These calculated values have been blurred a little, so none is exact

approximate hybrid DFT (HSE06) gives the F_i–C_Ga center in GaN (remark: C_Ga–F_i can rearrange into a lower defect; F_i can rearrange into a lower defect) a binding energy (positive if they attract) (between neutral defects) of 3.76 eV.
approximate hybrid DFT (HSE06) predicts that the Ta_Hf–Mg_Hf center in ferroelectric orthorhombic HfO2 (remark: the host may rearrange around Mg_Hf–Ta_Hf(+1); the host may rearrange around Mg_Hf(0)) has a binding energy (positive if they attract) (Mg_Hf(0) + Ta_Hf(+1) → Mg_Hf–Ta_Hf(+1)) of 0.82 eV.
approximate hybrid DFT (HSE06) predicts that the F_i–Sn_Si center in Si has a binding energy (positive if they attract) (between neutral defects) of -0.65 eV.
approximate hybrid DFT (HSE06) gives the H_i–S_O center in β-Ga2O3 [C2/m] a binding energy (positive if they attract) (S_O(+2) + H_i(+1) → S_O–H_i(+3)) of -0.45 eV.